Estimated by a model fitted to DFT

Within ML-HSE06, the Ti_{Hf}–As_{O} complex in hafnium oxide in Pca2_1 is found to have an E_b for As_{O}^{-1} + Ti_{Hf}^{-2} ⇌ (As_{O}–Ti_{Hf})^{-3} (energy cost of separating the pair) of 0.02 eV.

The Fe_{i}–P_{C} complex in 4H-silicon carbide was studied in surrogate HSE06 (remark: shallow levels aren't counted), where its (+2/+1) thermodynamic transition level below the conduction band edge equals 1.66 eV.

Within ML-HSE06, Hf on B's site next to Na on B's site in h-BN in P63/mmc is found to have an E_b for E_F at the CBM (energy cost of separating the pair) of 0.21 eV.

Within estimated HSE06, S on O's site next to Zr on Ti's site in rutile TiO2 in P42/mnm (remark: shallow levels aren't counted) is found to have a (+8/+6) thermodynamic transition level above the valence band edge of 0.6 eV.

Within surrogate HSE06, the Sn_{Ga}–Si_{O} complex in monoclinic gallium oxide is found to have an E_b for Si_{O}^{0} + Sn_{Ga}^{+1} ⇌ (Si_{O}–Sn_{Ga})^{+1} (energy cost of separating the pair) of 0.23 eV.

Within estimated HSE06, the Lu_{Al}–As_{O} complex in alpha-alumina in R-3c is found to have an E_b for As_{O}^{0} + Lu_{Al}^{0} ⇌ (As_{O}–Lu_{Al})^{0} (energy cost of separating the pair) of 0.24 eV.

The Fe_{i}–P_{Si} complex in silicon was studied in ML-estimated HSE06 (remark: shallow levels aren't counted), where its (+1/0) thermodynamic transition level below the conduction band edge equals 0.02 eV.

Within ML-HSE06, the Sn_{In}–S_{O} complex in bixbyite indium oxide (remark: shallow levels aren't counted) is found to have a (+5/+3) thermodynamic transition level above the valence band edge of 0.52 eV.

Within surrogate HSE06, the v_{N}–Sc_{Si} complex in beta-silicon nitride in P6_3/m (remark: shallow levels aren't counted) is found to have a (-1/-2) thermodynamic transition level above the valence band edge of 3.85 eV.

Br migration by the interstitial mechanism in LaAlO3 in R-3c (rhombohedral, charge -1) was studied in surrogate r2SCAN, where its migration barrier equals 1.2 eV.

Within estimated HSE06, the N_{i}–Zr_{Si} complex in quartz (silica) in P3_221 is found to have an E_b for Zr_{Si}^{0} + N_{i}^{-1} ⇌ (Zr_{Si}–N_{i})^{-1} (energy cost of separating the pair) of 0.6 eV.

The Te_{Ge}–I_{Ge} complex in germanium was studied in ML-HSE06 (remark: shallow levels aren't counted), where its (+3/+2) thermodynamic transition level above the valence band edge equals 0.38 eV.